ML estimates for real and hypothetical materials (not calculations).

cubic hafnium molybdate in P2_13, no. 198
functional: ML-r2SCAN
ε∞ (r2SCAN): 3.53

Au(001)/FeB-structured TiSi(210)
functional: ML-r2SCAN+rVV10
remark: this method failed a lab check
interface separation energy: 2.69 J m⁻²

BaMnAlF7 in C2/c
functional: ML-r2SCAN+U
K0: 71 GPa

monoclinic Cu2In2Te3S in C2, no. 5
functional: ML-r2SCAN+rVV10
CBM effective mass: 0.084 mₑ